Within an ML model of the study of a defect (r2SCAN, against HSE06's band edges), As_O in monoclinic Sb₂(SeO₃)₂(SeO₄) (C2/c) (remark: further charges may be stable) is found to have a defect's formation energy in mid-gap, under the growth that favours it of 4.82 eV.
Geᵢ in cubic GeSi (F-43m) (in the growth that favours it most) was studied in ML-r2SCAN with HSE06 band edges (remark: further charges may be stable), where its formation energy with Fermi level in mid gap equals 3.82 eV.
P_V in rhombohedral HfV(PO₄)₃ (R3c) (in the growth that favours it most) was studied in ML-r2SCAN with HSE06 band edges (remark: further charges may be stable), where its formation energy with Fermi level in mid gap equals 1.00 eV.
Mg vacancy in MgGeAs2 (I-42d) (in the growth that favours it most) was studied in ML-r2SCAN+rVV10 with HSE06 band edges (remark: further charges may be stable), where its formation energy with Fermi level in mid gap equals 1.59 eV.
Within an ML model of the study of a defect (r2SCAN, against HSE06's band edges), Sᵢ in orthorhombic MgGaON (Pca2₁) (remark: further charges may be stable) is found to have a defect's formation energy in mid-gap, under the growth that favours it of 5.47 eV.
Within ML-r2SCAN with HSE06 band edges, Mg on In's site in Zn3InGaO6 (R3m) (in the growth that favours it most) (remark: further charges may be stable) is found to have a formation energy with Fermi level in mid gap of 0.91 eV.
S_Hf in cubic Ca₆HfO₈ (Fm-3m) was studied in an ML model of the study of a defect (r2SCAN, against HSE06's band edges, with one trapped carrier's self-interaction removed) (remark: further charges may be stable), where its defect's formation energy in mid-gap, under the growth that favours it equals 3.40 eV.
Iᵢ in tetragonal Mg₄As₂Te (I-4m2) was studied in an ML model of the study of a defect (r2SCAN, against HSE06's band edges) (remark: further charges may be stable), where its defect's formation energy in mid-gap, under the growth that favours it equals 2.87 eV.